formula & functional & contact potential difference V_CPD [eV] \\
\hline
hexagonal Ru(0001) covered by MAX-phase Ti2GaN(0001) & ML-r2SCAN+rVV10 & -0.22 \\